ML estimates for materials that may not exist:

We ran ML-HSE06 + spin-orbit coupling on the ZnxCd1−xSe (x = 0.375)–Al0.375Ga0.625As0.3125Sb0.6875 heterointerface, pseudomorphic on In0.6875Ga0.3125As(001) and found that its predicted energy gap of Al0.375Ga0.625As0.3125Sb0.6875 is 1.12 eV. When Al0.75Ga0.25Sb/In0.5625Ga0.4375As0.625Sb0.375 on InAs(001) is calculated with ML-HSE06 + spin-orbit coupling, the predicted energy gap of In0.5625Ga0.4375As0.625Sb0.375 is 0.218 eV.